Predictions of a model fitted to DFT for known or invented materials (not simulated directly):

Formula  Symmetry  Method  Rigidity modulus [GPa]
Sc6CoAl2  P-62m, No. 189  ML-r2SCAN  40.5
ScCa2Cd  Fm-3m  ML-r2SCAN  18.6
Sr3CaGa2F14  P21/c, No. 14  ML-r2SCAN  30.2
PrNi2Li2  I4/mmm  ML-r2SCAN  20.8